Approximate values: calculated results with some random noise added.

The approximate DFT-r2SCAN data give the interfacial segregation energy (Ge bulk reference) for an interstitial oxygen impurity at the film-substrate interface of Si0.5Ge0.5 on Ge(001) (0.78×10¹⁴/cm²) (remark: the alloy is an ordered stand-in) as about -1.84 eV.
Approximate DFT-HSE06 predicts the interfacial segregation energy (Si bulk reference) for substitutional Pb on the Si site at the GaP/Si(001) interface (1.69×10¹⁴/cm²) to be -0.06 eV.
Question: For substitutional Te on Ge or Si sites at the Ge/Si0.25Ge0.75(001) interface (0.79×10¹⁴/cm²) (remark: the alloy is an ordered stand-in), what is the interfacial segregation energy (Ge bulk reference) in approximate DFT-r2SCAN? Answer: 0.1 eV.
The approximate DFT-HSE06 functional places the segregation energy from bulk InP for N in place of As or P at the interface of In0.5Ga0.5As on InP(001) (1.43×10¹⁴ per cm²) at 0.0 eV.
